1. Na6OSe2 (P-3m1): ML-r²SCAN F_vib(200 K) 8.1 meV atom⁻¹
2. Ta3WV6O24 (R3): ML-r2SCAN+U F_vib(200 K) 59.7 meV atom⁻¹
3. ZrSn2F8 (P-1): ML-r2SCAN+U+rVV10 F_vib(200 K) 23.7 meV atom⁻¹
4. manganese aluminum oxide (Fd-3m): ML-r2SCAN+U F_vib(200 K) 76.6 meV atom⁻¹